Right, the ML-estimated average atomic volume of K₄O₁₇Ti₄U₃ is 14.1 Å³ per atom.
Right, the ML-estimated energy of formation of UV2O6 is -2.98 eV per atom.